{"compound": "PbSnO3/Sr0.5Pb0.5SnO3 on PbZrO3(001)", "method": "an ML model of a dielectric-dependent hybrid + SOC", "remark": "this method failed a lab check", "ΔEc (Sr0.5Pb0.5SnO3 relative to PbSnO3) [eV]": 0.02}